Estimated by a model fitted to DFT

Pbcn FeAl3Si2(110) on Fddd RuGa2(001) was studied in estimated r²SCAN+rVV10 (remark: this method failed a lab check: work of separation), where its work of separation equals 2.8 J/m².

Within estimated r²SCAN+rVV10, a film of titanium aluminide (101) on bixbyite-type indium oxide (110) (remark: this method failed a lab check: a work of adhesion's change between two substrates) is found to have a work of separation of 3 J/m².

the cubic iridium(110)/orthorhombic calcium orthostannate (101) interface was studied in estimated r²SCAN+rVV10 (remark: this method failed a lab check: work of separation), where its work of separation equals 1.8 J/m².

the tetragonal iron platinum (100)/MoSi2-type OsAl2(110) interface was studied in estimated r²SCAN+rVV10 (remark: this method failed a lab check: work of separation), where its work of separation equals 3.5 J/m².